A fitted model's guesses for real and hypothetical materials (not first-principles results):

ML-r²SCAN run on aluminum in tantalum at 600 K finished: free energy of segregation to grain boundaries = -0.62 eV
an ML model of the study of a defect (r²SCAN, against HSE06's band edges) run on AlTaO4 [Pbcn], interstitial H (remark: further charges may be stable) finished: defect's formation energy in mid-gap, under the growth that favours it = 0.14 eV
ML-r²SCAN run on Ta3NbNi8Ge4 (tantalum niobium nickel germanide) [Pm, no. 6] finished: predicted band gap = 0.00 eV
ML-r²SCAN with HSE06 band edges run on MgCdZn2S4 [I-4], Al on Mg's site, in the growth that favours it most (remark: further charges may be stable) finished: formation energy with Fermi level in mid gap = -0.56 eV
ML-r²SCAN run on KAu(IO3)4 [C2, no. 5], calculated at 300 K finished: isotopically pure lattice thermal conductivity = 0.96 W/(m K)
ML-r²SCAN run on Ca-Pb compound Ca5Pb3 [I4/mcm, no. 140], (112)-oriented surface finished: work function = 2.74 eV
ML-r²SCAN run on SnSb2H2RuO10 [R-3m, no. 166] finished: formation energy = -1.30 eV/atom
ML-r²SCAN+rVV10 run on P63/mmc Ti2AlC(0001) on Ima2 Ba2In2O5(100) (remark: this method failed a lab check) finished: work of separation = 4.34 J/m²
ML-r²SCAN run on Mn2Pt9Sn [P4/mmm], (001) surface finished: work function = 4.70 eV
ML-r²SCAN run on GdIr3As2 (gadolinium iridium arsenide) [P6/mmm, no. 191], (10-11)-oriented surface finished: surface energy = 1.08 J/m2
ML-r²SCAN+rVV10 run on W(110) on BaSO4(001) (baryte structure) (remark: this method failed a lab check) finished: work of separation = 0.61 J/m²
ML-r²SCAN, without spin-orbit coupling, over all directions run on BiIrS (bismuth iridium sulfide) [Pca2_1, no. 29] finished: mean electron effective mass = 0.46 m_e